## crystalline NbZr in contact with a-Al2O3, interfacial oxygen 4.5 nm⁻²
ML-DFT (r2SCAN) results
remark: a learned potential made the glass; this method failed a lab check
effective work function: 3.69 eV

## Cu3Hf on amorphous SiO2
ML-DFT (r2SCAN) results
remark: a learned potential made the glass; this method failed a lab check
effective work function: 4.00 eV

## GaTi in contact with a-HfSiO4
ML-DFT (r2SCAN) results
remark: a learned potential made the glass; this method failed a lab check
effective work function: 4.17 eV

## crystalline TaZrC2 in contact with a-ZrO2
ML-DFT (r2SCAN) results
remark: a learned potential made the glass; this method failed a lab check
effective work function: 3.87 eV